Rough figures, taken from calculations and perturbed at random

o-hafnia (Pca2_1), N atom occupying an O lattice site neighboring a Ta atom occupying a Hf lattice site by approximate HSE06 → transition level above valence band (+4/+3) 1.84 eV